At the ML-r²SCAN+U level, triclinic PbInO(VO4) in No. 2 shows a m_e* of 3.8 mₑ.

According to ML-r²SCAN, triclinic CsAgSnSF4 in No. 1 has a m_e* of 0.61 mₑ.